| Crystal | Functional | Remark | Electron injection barrier [eV] |
|---|---|---|---|
| film of I41/amd MoB(001) on F-43m ZnTe(100) | ML-r²SCAN+rVV10 with HSE06 band edges | this method failed a lab check | 1.54 |
| film of P63/mmc Ru(10-10) on Fm-3m RbF(100), coincidence cell 2 | ML-r²SCAN+rVV10 with HSE06 band edges | this method failed a lab check | 2.43 |
| film of P63/mmc PdTe(10-10) on P42/mnm TiO2(100) | ML-r²SCAN+rVV10 with HSE06 band edges | this method failed a lab check | 0.61 |
| film of Fd-3m YPt2(110) on I4/mmm Ba2ZnN2(110) | ML-r²SCAN+rVV10 with HSE06 band edges | this method failed a lab check | 0.03 |
| film of C2/m Ni3Sn4(100) on Fm-3m SnTe(100) | ML-r²SCAN+rVV10 with HSE06 band edges | this method failed a lab check | 0.38 |
| film of Im-3m Fe(100) on F-43m SiGe(110), coincidence cell 2 | ML-r²SCAN+rVV10 with HSE06 band edges | this method failed a lab check | 0.83 |
| film of Fm-3m Ca(111) on P63mc ZnO(10-10) | ML-r²SCAN+rVV10 with HSE06 band edges | this method failed a lab check | -0.20 |
| film of P63/mcm Hf5Si3(10-10) on Fd-3m Si(110), coincidence cell 2 | ML-r²SCAN+rVV10 with HSE06 band edges | this method failed a lab check | 0.54 |